{"formula": "YLiNa2P2", "sg": "Ibam, orthorhombic", "xc": "ML-HSE", "estimated energy gap [eV]": 1.87}
{"formula": "Sn2Co2Ba", "sg": "P-3m1, trigonal", "xc": "ML-HSE", "estimated energy gap [eV]": 0.00}
{"formula": "Cs2NbCl5F", "sg": "I4mm", "xc": "ML-HSE", "estimated energy gap [eV]": 2.25}
{"formula": "Cu2Hf2La5Rb2Te6I6", "sg": "Fmmm, orthorhombic", "xc": "ML-HSE", "estimated energy gap [eV]": 0.00}
{"formula": "AuHfF6", "sg": "P-1", "xc": "ML-HSE", "estimated energy gap [eV]": 3.17}
{"formula": "RbRa2Nb5O15", "sg": "P4bm", "xc": "ML-HSE", "estimated energy gap [eV]": 3.57}
{"formula": "C11H9NpBr2O7", "sg": "P-1, triclinic", "xc": "ML-HSE", "estimated energy gap [eV]": 2.98}
{"formula": "Ba2GeS4", "sg": "Ama2, orthorhombic", "xc": "ML-HSE", "estimated energy gap [eV]": 3.71}
{"formula": "BaFH", "sg": "Pnma, orthorhombic", "xc": "ML-HSE", "estimated energy gap [eV]": 4.70}
{"formula": "Y6SbTe3Se2", "sg": "Cm, monoclinic", "xc": "ML-HSE", "estimated energy gap [eV]": 0.00}
{"formula": "SnMg2Sr2Li2TeS2", "sg": "P-3m1, trigonal", "xc": "ML-DD-r²SCANH with spin-orbit coupling", "estimated energy gap [eV]": 1.11}
{"formula": "PbZn2H3P3O9", "sg": "Amm2, orthorhombic", "xc": "ML-HSE", "estimated energy gap [eV]": 5.81}
{"formula": "Y3Ag4ScS8", "sg": "R-3m", "xc": "ML-HSE", "estimated energy gap [eV]": 2.49}
{"formula": "Sc2GaN3", "sg": "P-3m1", "xc": "ML-HSE", "estimated energy gap [eV]": 2.06}
{"formula": "Ca2MgSrAs2Cl2", "sg": "P3m1", "xc": "ML-HSE", "estimated energy gap [eV]": 2.31}
{"formula": "Zn2Lu2O5", "sg": "C2/m, monoclinic", "xc": "ML-HSE", "estimated energy gap [eV]": 3.83}
{"formula": "AlAcSr2O5", "sg": "I4/mcm, tetragonal", "xc": "ML-HSE", "estimated energy gap [eV]": 5.34}
{"formula": "FeSrMg30O32", "sg": "P4/mmm, tetragonal", "xc": "ML-HSE", "estimated energy gap [eV]": 3.77}
{"formula": "scheelite-type HfGeO4", "xc": "ML-DD-RSH-CAM with spin-orbit coupling", "estimated energy gap [eV]": 7.55}
{"formula": "SnK2Br6", "sg": "P4/mnc, tetragonal", "xc": "ML-HSE", "estimated energy gap [eV]": 2.56}
{"formula": "VIn3Ca2O9", "sg": "Cm, monoclinic", "xc": "ML-HSE", "estimated energy gap [eV]": 3.36}
{"formula": "HgBa2F6", "sg": "P-3m1, trigonal", "xc": "ML-GW (G₀W₀@r²SCAN)", "estimated energy gap [eV]": 6.36}
{"formula": "LuAgC2O6", "sg": "I-4, tetragonal", "xc": "ML-DD-RSH-CAM with spin-orbit coupling", "estimated energy gap [eV]": 7.16}
{"formula": "Cs2LiAl2SF7", "sg": "R-3m", "xc": "ML-HSE", "estimated energy gap [eV]": 5.62}
{"formula": "SnCs2Te3", "sg": "P21/c, monoclinic", "xc": "ML-HSE", "estimated energy gap [eV]": 1.76}
{"formula": "USnTe", "sg": "P4/nmm", "xc": "ML-HSE", "estimated energy gap [eV]": 0.00}
{"formula": "AgSc4Li3SrBa3Se12", "sg": "Cmcm, orthorhombic", "xc": "ML-HSE", "estimated energy gap [eV]": 1.85}
{"formula": "GaSiS", "sg": "R-3m", "xc": "ML-DD-r²SCANH with spin-orbit coupling", "estimated energy gap [eV]": 1.95}
{"formula": "K6Na10Pu2WO18", "sg": "C2/m", "xc": "ML-HSE", "estimated energy gap [eV]": 3.13}
{"formula": "ordered CuPSe1.5S1.5", "sg": "R-3, rhombohedral", "xc": "ML-HSE", "estimated energy gap [eV]": 2.12}
{"formula": "Rh2MgO4", "sg": "Pnma, orthorhombic", "xc": "ML-HSE", "estimated energy gap [eV]": 2.90}
{"formula": "C13H9IP2O2", "sg": "P21, monoclinic", "xc": "ML-HSE", "estimated energy gap [eV]": 3.95}